Estimates for ideal, clean interfaces

compound & method & remark & work of separation [J/m²] \\
\hline
film of Mn5Si3-type Y5Si3(0001) on rhombohedral RbPrSe2(0001) & ML-r²SCAN+rVV10 & this method failed a lab check: work of separation & 0.76 \\
film of fcc copper(110) on β-Mn-type Mo3Al2C(110) & ML-r²SCAN+rVV10 & - & 3.77 \\
film of β-Co(111) on hexagonal molybdenum mononitride (11-20) & ML-r²SCAN+rVV10 & - & 3.58 \\
film of orthorhombic Ru2Si(001) on monoclinic arsenic telluride (100) & ML-r²SCAN+rVV10 & this method failed a lab check: work of separation & 1.59 \\
Pmc21 ScAlN2(110) [wurtzite (10-10)] on R-3m NaInSe2(10-14) & ML-r²SCAN+rVV10 & - & 0.83 \\
film of cubic Laves phase LuIr2(111) on hexagonal Pt2Ge(10-10) & ML-r²SCAN+rVV10 & - & 4.13 \\
film of 3C-Ag(111) on hexagonal zinc sulfide (0001)A & ML-r²SCAN+rVV10 & this method failed a lab check: work of separation & 0.88 \\
film of cubic calcium(100) on tetragonal Y2BiO2(001) & ML-r²SCAN+rVV10 & - & 2.54 \\
film of rhombohedral HgIn(10-14) on orthorhombic AlInN2(100) [wurtzite (11-20)] & ML-r²SCAN+rVV10 & this method failed a lab check: work of separation & 1.48 \\
film of orthorhombic BaB2Se6(001) on chalcopyrite magnesium germanium phosphide (110) & ML-r²SCAN+rVV10 & - & 0.26 \\
film of cubic YZn(111) on P-Ti3AlC(100) & ML-r²SCAN+rVV10 & - & 3.01 \\
film of orthorhombic Ru5Si3(010) on rhombohedral indium monoselenide (0001) & ML-r²SCAN+rVV10 & this method failed a lab check: work of separation & 0.78 \\